{"compound": "bilayer PtTeS", "method": "ML-r2SCAN+rVV10", "remark": "this method failed a lab check", "work of separation [J/m²]": 0.36}
{"compound": "Ag3Te2S", "space_group": "Cmcm", "system": "(010) surface", "method": "ML-r2SCAN+rVV10", "work function [eV]": 5.3}
{"compound": "CaGa4P4Pt3", "space_group": "Cmmm, no. 65", "system": "paired Ga-on-Ca and Ca-on-Ga antisites, charge: 0", "method": "ML-r2SCAN meta-GGA", "energy to exchange two nearby atoms [eV]": 1.9}
{"compound": "V3Se3Si2P4S24Br", "space_group": "P1", "method": "ML-r2SCAN meta-GGA", "formation energy [eV/atom]": -0.5}
{"compound": "TiO2", "space_group": "I-42d, no. 122", "system": "substitutional cobalt on the titanium site (Co_Ti)", "method": "ML-DD-RSH-CAM", "remark": "further charges may be stable", "transition level above valence band (0/-1) [eV]": 3.3}
{"compound": "LiRh5Ga3", "space_group": "P4/nmm", "method": "ML-r2SCAN meta-GGA", "shear modulus [GPa]": 82}
{"compound": "LuBa2SiO7", "space_group": "P-1, no. 2", "system": "hydrogen at an interstitial site (H_i)", "method": "ML-HSE06 hybrid DFT", "remark": "further charges may be stable", "transition level above valence band (+1/0) [eV]": 1.9}
{"compound": "KCaBe2(BO3)2F", "space_group": "P-31c", "system": "(0001) surface, from the bulk band edges", "method": "ML-HSE06 hybrid DFT", "ionization potential [eV]": 6.6}